# Properties predicted by machine learning for materials that may not exist (not simulated directly)

ML-r2SCAN+rVV10 with HSE06 band edges predicts that V on Pd's site in Nb2Pd3S8 (space group Pbam) (in the growth that favours it most) (remark: further charges may be stable) has a formation energy with the Fermi level at midgap of 0.65 eV.
ML-r2SCAN+rVV10 with HSE06 band edges gives a Si-on-Sn antisite (Si_Sn) in SrMgSiSnSb4 (space group I-4) (optimal growth conditions for forming the defect) (remark: further charges may be stable) a formation energy with the Fermi level at midgap of 0.14 eV.
ML-r2SCAN with HSE06 band edges predicts that a Hf-on-Al substitution (Hf_Al) in ordered Sc0.5Al0.5N (space group Pmc21) (optimal growth conditions for forming the defect) (remark: further charges may be stable) has a formation energy with the Fermi level at midgap of -0.18 eV.
an ML model of the study of a defect (r2SCAN, against HSE06's band edges) predicts that interstitial H (H_i) in NiSi64 (space group R-3m) (remark: further charges may be stable) has a mid-gap defect formation energy in the most favourable chemical-potential limit of 1.71 eV.
ML-r2SCAN+rVV10 with HSE06 band edges gives Ho on Sb's site in Ca5Ga2Sb6 (space group Pbam) (in the growth that favours it most) (remark: further charges may be stable) a formation energy with the Fermi level at midgap of 2.39 eV.
an ML model of the study of a defect (r2SCAN, against HSE06's band edges) predicts that a N-on-O substitution (N_O) in KNa2Tl7Mo2O12 (space group P4/nmm) (remark: further charges may be stable) has a mid-gap defect formation energy in the most favourable chemical-potential limit of 2.90 eV.
ML-r2SCAN+rVV10 with HSE06 band edges predicts that interstitial H (H_i) in alpha-hafnium molybdate (optimal growth conditions for forming the defect) (remark: further charges may be stable) has a formation energy with the Fermi level at midgap of -0.22 eV.
ML-r2SCAN with HSE06 band edges gives the Zn self-interstitial (Zn_i) in ordered Mg0.75Zn0.25O (space group Pmmm) (optimal growth conditions for forming the defect) (remark: further charges may be stable) a formation energy with the Fermi level at midgap of 5.19 eV.
ML-r2SCAN+rVV10 with HSE06 band edges predicts that a Hg-on-Al substitution (Hg_Al) in ordered AlSb0.25As0.75 (space group P-43m) (optimal growth conditions for forming the defect) (remark: further charges may be stable) has a formation energy with the Fermi level at midgap of 1.15 eV.
an ML model of the study of a defect (r2SCAN, against HSE06's band edges) predicts that interstitial H (H_i) in Ag2CdSiSe4 (space group I-4) (remark: further charges may be stable) has a mid-gap defect formation energy in the most favourable chemical-potential limit of 1.45 eV.
ML-r2SCAN with HSE06 band edges gives a N-on-O substitution (N_O) in PtIn6Ge2O9 (space group Fm-3m) (optimal growth conditions for forming the defect) (remark: further charges may be stable) a formation energy with the Fermi level at midgap of 1.76 eV.
ML-r2SCAN with HSE06 band edges gives Sc on Ca's site in Ca3Ga2P4 (space group C2/c) (in the growth that favours it most) (remark: further charges may be stable) a formation energy with the Fermi level at midgap of 1.06 eV.
ML-r2SCAN with HSE06 band edges gives Ga vacancy in Ga4TiO8 (space group C2/m) (in the growth that favours it most) (remark: further charges may be stable) a formation energy with the Fermi level at midgap of 3.39 eV.
an ML model of the study of a defect (r2SCAN+rVV10, against HSE06's band edges, with one trapped carrier's self-interaction removed) predicts that interstitial H in PrSI (space group Pmmn) (remark: further charges may be stable) has a mid-gap defect formation energy in the most favourable chemical-potential limit of 1.56 eV.
ML-r2SCAN+rVV10 with HSE06 band edges gives an O-on-S substitution (O_S) in barium disulfide (BaS2) (space group C2/c) (optimal growth conditions for forming the defect) (remark: further charges may be stable) a formation energy with the Fermi level at midgap of 1.80 eV.
ML-r2SCAN with HSE06 band edges predicts that an Ir vacancy defect (Vac_Ir) in NbIrSe (space group P213) (optimal growth conditions for forming the defect) (remark: further charges may be stable) has a formation energy with the Fermi level at midgap of 1.94 eV.
ML-r2SCAN+rVV10 with HSE06 band edges predicts that a Eu-on-Li substitution (Eu_Li) in K2LiInAs2 (space group Cmce) (optimal growth conditions for forming the defect) (remark: further charges may be stable) has a formation energy with the Fermi level at midgap of 0.99 eV.
ML-r2SCAN with HSE06 band edges predicts that a N-on-O substitution (N_O) in SrCu2O2 (space group I41/amd) (optimal growth conditions for forming the defect) (remark: further charges may be stable) has a formation energy with the Fermi level at midgap of 3.13 eV.
ML-r2SCAN with HSE06 band edges gives a Si-on-S substitution (Si_S) in discandium trisulfide (Sc2S3) (space group C2/m) (optimal growth conditions for forming the defect) (remark: further charges may be stable) a formation energy with the Fermi level at midgap of 2.28 eV.
ML-r2SCAN+rVV10 with HSE06 band edges predicts that the S self-interstitial (S_i) in K2SbAsS4 (space group Pc) (optimal growth conditions for forming the defect) (remark: further charges may be stable) has a formation energy with the Fermi level at midgap of 0.65 eV.
an ML model of the study of a defect (r2SCAN, against HSE06's band edges) predicts that interstitial Ni (Ni_i) in CaB2C6 (space group Cmcm) (remark: further charges may be stable) has a mid-gap defect formation energy in the most favourable chemical-potential limit of 2.23 eV.
ML-r2SCAN with HSE06 band edges predicts that Cl on O's site in Ba6SnV4O18 (space group R-3m) (in the growth that favours it most) (remark: further charges may be stable) has a formation energy with the Fermi level at midgap of 1.43 eV.
an ML model of the study of a defect (r2SCAN+rVV10, against HSE06's band edges) predicts that interstitial Na (Na_i) in Hg2CdTe2S (space group Cmc21) (remark: further charges may be stable) has a mid-gap defect formation energy in the most favourable chemical-potential limit of 0.24 eV.
an ML model of the study of a defect (r2SCAN, against HSE06's band edges) gives a F-on-Se substitution (F_Se) in K3Y3AgMg3CdAlSe5S7 (space group P1) (remark: further charges may be stable) a mid-gap defect formation energy in the most favourable chemical-potential limit of 1.64 eV.
an ML model of the study of a defect (r2SCAN, against HSE06's band edges) gives interstitial H in SrTm2O4 (space group Cmcm) (remark: further charges may be stable) a mid-gap defect formation energy in the most favourable chemical-potential limit of 0.31 eV.
an ML model of the study of a defect (r2SCAN+rVV10, against HSE06's band edges, with one trapped carrier's self-interaction removed) predicts that a Na-on-Li substitution (Na_Li) in RbLi2Bi3Te3S3 (space group P-1) (remark: further charges may be stable) has a mid-gap defect formation energy in the most favourable chemical-potential limit of 0.26 eV.
ML-r2SCAN with HSE06 band edges predicts that a F-on-Se substitution (F_Se) in RhPSe (space group P213) (optimal growth conditions for forming the defect) (remark: further charges may be stable) has a formation energy with the Fermi level at midgap of 1.85 eV.
an ML model of the study of a defect (r2SCAN, against HSE06's band edges) predicts that Co on Sn's site in In4Sn3O12 (space group P-1) (remark: further charges may be stable) has a mid-gap defect formation energy in the most favourable chemical-potential limit of 1.48 eV.
ML-r2SCAN+rVV10 with HSE06 band edges predicts that B on P's site in MgSn2AsP2 (space group P-1) (in the growth that favours it most) (remark: further charges may be stable) has a formation energy with the Fermi level at midgap of 2.84 eV.
ML-r2SCAN with HSE06 band edges gives La on Ca's site in CaZrO3 (space group Pnma) (in the growth that favours it most) (remark: further charges may be stable) a formation energy with the Fermi level at midgap of -1.78 eV.
ML-r2SCAN with HSE06 band edges predicts that a Pm-on-Sr substitution (Pm_Sr) in SrTaF7 (space group P21/m) (optimal growth conditions for forming the defect) (remark: further charges may be stable) has a formation energy with the Fermi level at midgap of -1.95 eV.
ML-r2SCAN with HSE06 band edges predicts that a N-on-O substitution (N_O) in distrontium stannate (Sr2SnO4) (space group Pbam) (optimal growth conditions for forming the defect) (remark: further charges may be stable) has a formation energy with the Fermi level at midgap of 2.75 eV.